Estimated by a model fitted to DFT

Compound  Functional  Remark  Separation work [J m⁻²]
film of tetragonal bismuth oxyselenide (101) on hexagonal zinc sulfide (10-10) [4H polytype]  surrogate r2SCAN+rVV10  -  0.63
film of tetragonal barium tungstate (101) on trigonal MgAl2C2(0001)  surrogate r2SCAN+rVV10  -  0.68
Fm-3m Ag(110) on Pm-3m BaNbO3(100)  surrogate r2SCAN+rVV10  -  1.29
film of hexagonal neodymium(0001) on cubic niobium-tin(100)  surrogate r2SCAN+rVV10  -  2.77
F-43m ZnTe(110) on Pm-3m CsPbBr3(110)  surrogate r2SCAN+rVV10  -  0.31
film of cubic lanthanum phosphide (100) on orthorhombic copper antimony disulfide (001)  surrogate r2SCAN+rVV10  -  0.86
film of β-WP2(021) on rock-salt neodymium monotelluride (100)  surrogate r2SCAN+rVV10  -  1.71
P4/mmm FeNi(101) on C2/m TaAs2(10-1)  surrogate r2SCAN+rVV10  -  2.61
film of tetragonal hafnium dihydride (101) on tetragonal tin(IV) fluoride (001)  surrogate r2SCAN+rVV10  this method failed a lab check: work of separation  2.15
film of cubic scandium antimonide (100) on cubic indium arsenide (110)  surrogate r2SCAN+rVV10  this method failed a lab check: work of separation  0.82
film of orthorhombic IrGe(001) on cubic silicon(100)  surrogate r2SCAN+rVV10  this method failed a lab check: work of separation  2.56
film of B27-TiB(210) on β-Zr2N2S(0001)  surrogate r2SCAN+rVV10  this method failed a lab check: work of separation  2.95
film of MAX-phase Zr2InN(0001) on orthorhombic chromium monoboride (010)  surrogate r2SCAN+rVV10  -  5.14
film of cubic TbHg(100) on tetragonal zinc thiogallate (100)  surrogate r2SCAN+rVV10  this method failed a lab check: work of separation  2.83
film of L10 NbIr(110) on δ-ZnCl2(100)  surrogate r2SCAN+rVV10  this method failed a lab check: work of separation  1.48
film of rutile ruthenium dioxide (101) on cubic scandium dodecaboride (111)  surrogate r2SCAN+rVV10  -  4.13
film of ZrSi2-type hafnium digermanide (010) on rock-salt cadmium oxide (100)  surrogate r2SCAN+rVV10  this method failed a lab check: work of separation  2.56
film of monoclinic cobalt monogermanide (100) on tetragonal lithium cyanamide (101)  surrogate r2SCAN+rVV10  this method failed a lab check: work of separation  0.67
Fm-3m Fe3Si(100) on Pmmn CuTe(001)  surrogate r2SCAN+rVV10  -  1.79
I4/mmm Pa(110) on I41md TaP(001)  surrogate r2SCAN+rVV10  -  4.69
film of rhombohedral Bi3Se4(0001) on orthorhombic trinickel boride (010)  surrogate r2SCAN+rVV10  -  2.31
film of hexagonal titanium(10-11) on β-Lu2Si2O7(110)  surrogate r2SCAN+rVV10  this method failed a lab check: work of separation  1.86
film of orthorhombic Ti3B4(001) on CsCl-type SmRh(100)  surrogate r2SCAN+rVV10  -  4.23
I4/mmm CsAuCl3(001) on P63mc AlN(11-20)  surrogate r2SCAN+rVV10  -  0.34
I4/mmm NbGa3(112) on Cmc21 ZrGeTe4(010)  surrogate r2SCAN+rVV10  this method failed a lab check: work of separation  0.6
P63/mmc Ti2AlN(0001) on Pm-3m Ni3Ge(100)  surrogate r2SCAN+rVV10  -  6.27
film of cubic HoTl(111) on hexagonal gallium nitride (10-10)  surrogate r2SCAN+rVV10  this method failed a lab check: work of separation  2.23
film of oP10-CrB4(100) on orthorhombic scandium monosilicide (001)  surrogate r2SCAN+rVV10  -  3.71
F-43m TiPtGe(100) on R-3m KSmS2(10-14)  surrogate r2SCAN+rVV10  -  1.32
film of tetragonal niobium phosphide (101) on hexagonal beryllium(0001)  surrogate r2SCAN+rVV10  -  2.8
film of tetragonal dinickel boride (101) on cubic carbon(100)  surrogate r2SCAN+rVV10  this method failed a lab check: work of separation  4.16
film of hexagonal YGa2(10-11) on cubic xenon(100)  surrogate r2SCAN+rVV10  this method failed a lab check: work of separation  0.22